Estimates from a network trained on simulations for real and hypothetical materials (not first-principles results).

## Mn12Co3As2W (space group P1)
ML-DFT (r2SCAN) results
incompressibility: 100 GPa

## GdPt2Si (space group Pnma)
ML-DFT (r2SCAN) results
predicted E_gap: 0.00 eV

## BeSiSb2 (space group Pmma), lithium replacing beryllium (LiBe)
ML-r2SCAN with HSE06 band edges results
remark: further charges may be stable
E(-/0) - E_VBM: 0.00 eV

## Re(0001) deposited on Sc-terminated aluminium diboride-structured ScB2(0001)
ML-r2SCAN+rVV10 results
remark: this method failed a lab check
reversible work per unit area to separate the interface into two free surfaces: 4.12 J/m^2

## Tc2WNIr4B2 (space group P4/mbm)
ML-DFT (r2SCAN) results
predicted E_gap: 0.00 eV

## YRuGaSb3 (space group P4mm), neutral vacant gallium site (VGa), gallium chemical potential at its upper limit
ML-r2SCAN+rVV10 results
ΔE_f: 0.68 eV

## melt-quenched amorphous hafnium titanium aluminum oxide (Hf0.8Ti0.11Al0.09O1.955)
ML-DFT (r2SCAN) results
remark: a learned potential made the glass
static dielectric constant ε_0: 19.1

## ReI3 (trirhenium nonaiodide) (space group P2_1/m), hydrogen in an interstitial position (H(i))
ML-r2SCAN+rVV10 with HSE06 band edges results
remark: further charges may be stable
E(-/0) - E_VBM: 1.01 eV

## Mg2Be2Cu3NiO8 (space group P2/m)
ML-DFT (r2SCAN) results
high-frequency dielectric constant: 5.07

## Cs3CuMoSeS4 (space group P21/m)
ML-hybrid DFT (HSE06) results
predicted E_gap: 1.33 eV

## Cd2ZnS3 (space group Ima2)
ML-r2SCAN+rVV10 results
m_e*: 0.179 mₑ

## ZnSeTe (Te fraction 0.3125)/InGaP (In fraction 0.625) interface, coherently strained to (001)-oriented GaAs
ML-HSE06 + spin-orbit coupling results
remark: this method failed a lab check
conduction-band edge of In0.625Ga0.375P above that of ZnSe0.6875Te0.3125: -0.22 eV